Neural-network predictions for materials that may not exist:

Formula	Symmetry	Theory	Highest LO frequency of the IR-active modes [cm-1]
AgIn₄GaTe₈	P4̄2m, no. 111	ML-r²SCAN+rVV10 and r²SCAN	208
CdPtTeO₆	P3̄1c, no. 163	ML-r²SCAN and HSE06	703